Estimates from a network trained on simulations (not calculations)

crystal; symmetry; method; ε(0)
TeS2O8; C2/c; ML-HSEsol; 12.8
Ni2TiSi2O8; C2/m; ML-r2SCAN+U and PBEsol+U; 12.4
Hf4Sr3S2N6; C2/m; ML-r2SCAN; 37.3
NaLaScSbO6; Pc; ML-r2SCAN; 20.0
Ca4ZrO6; R-3c; ML-r2SCAN; 24.7
OsP2; Pnnm; ML-r2SCAN; 27.6
Al3Zn2CdGa3O12; P4122; ML-r2SCAN and HSE06; 10.3
CsTlV2O7; P2/c; ML-r2SCAN+U and HSE06; 11.0
LiBiS2; R-3m; ML-r2SCAN; 114
Sr3YNb3O12; R3; ML-r2SCAN; 45.0
Ca2ZrC4O12; P21/m; ML-r2SCAN; 8.9
Cu2SeO4; Fddd; ML-r2SCAN and r2SCAN+rVV10; 8.8
KNa11Bi4F24; P1; ML-r2SCAN; 8.9
Pa2OF8; C2/m; ML-r2SCAN0; 10.3
K4SrPu3Se16; P-1; ML-r2SCAN+rVV10 and HSE06; 10.8
RaZnP2O7; P-1; ML-r2SCAN; 8.8
Ag2MnGeS4; Pna21; ML-r2SCAN and r2SCAN+rVV10; 8.7
disilver sulfide; P43212; ML-r2SCAN; 13.5
Cs2ZnTiS4; Fddd; ML-HSEsol; 7.1
CrO(PO4); P42/mbc; ML-PBEsol+U; 7.3
Ba4Y2VFeO12; Fm-3m; ML-r2SCAN+U and HSE06; 44.6
BiAsO3; P-1; ML-r2SCAN+D4; 18.3
SbB3O6; Pca21; ML-r2SCAN; 15.8
Sr2CrRuO6; Fmmm; ML-r2SCAN; 30.5